| Crystal | Symmetry | System | Theory | Remark | Result |
|---|---|---|---|---|---|
| In in the Ta matrix (T = 500 K) | - | - | ML-r²SCAN | - | free energy of segregation to grain boundaries -0.36 eV |
| manganese silicon diphosphide (MnSiP2) | Pna2_1, orthorhombic | (100) facet, from the bulk band edges | ML-HSE | - | ionization potential 5.94 eV |
| BaSr6Ca(201) surface | Pm-3, cubic | - | ML-BEEF-vdW, on RPBE's structures | - | adsorption energy of S by BEEF-vdW -3.21 eV |
| Ni2Si3P(111) surface | Pn-3m, cubic | - | ML-r²SCAN | - | work function 4.91 eV |
| RbKPdTeO5 | Pmmn, orthorhombic | - | ML-r²SCAN | - | static dielectric constant 7.9 |
| TiSe2 (2L) | - | - | ML-r²SCAN+rVV10 | this method failed a lab check | work of separation 0.329 J/m² |
| crystalline Ta3HfN4 deposited on a-HfSiO4, interfacial oxygen 7 nm⁻² | - | - | ML-r²SCAN | a learned potential made the glass; this method failed a lab check | effective work function 5.14 eV |
| In(101)/YAlO3(100) (orthorhombic perovskite structure) interface | - | - | ML-r²SCAN+rVV10 | this method failed a lab check | work of separation 0.74 J/m² |
| YZr4Sc3B8 | C2/m, monoclinic | - | ML-r²SCAN | - | plasma frequency 2.85 eV |
| RbMgAlSb2 | C2/m, monoclinic | calculated at 300 K | ML-r²SCAN+rVV10 | - | isotopically pure lattice thermal conductivity 1.89 W/(m K) |
| amorphous Al70Ca15Si15 oxide | - | - | ML-r²SCAN+rVV10 | a learned potential made the glass | density 2.94 g/cm³ |
| CdTe(110)–Er5Si3 interface | - | - | ML-r²SCAN | - | interface energy -0.50 J/m² |